Q: What does ML-DFT-r2SCAN give for KNbB2O6 in Pna2_1?
A: The ΔHf is -2.70 eV/atom.

Q: What does ML-r2SCAN+rVV10 give for ordered Cs0.75Rb2.25InBi2 in Cm?
A: The ΔHf is -0.50 eV/atom.

Q: What does ML-r2SCAN+D4 give for TeO3 in P21/m?
A: The ΔHf is -0.88 eV/atom.

Q: What does ML-DFT-r2SCAN give for Pd3Pt2Si3 in Immm?
A: The ΔHf is -0.59 eV/atom.